ML-GW (G0W0 from r2SCAN) gives monoclinic MgZnIn4Br16 (C2/m, no. 12) an estimated Eg of 4.5 eV. ML-HSE06 hybrid DFT gives orthorhombic Ba6MoWO12 (Imm2, no. 44) an estimated Eg of 3.6 eV. ML-HSEsol predicts that triclinic Li4Al2Ti5Nb4O25 (P1, no. 1) has an estimated Eg of 4.1 eV. ML-HSE06 hybrid DFT gives CrFe4Te4Mo4S2 (P4mm) an estimated Eg of 0.0 eV.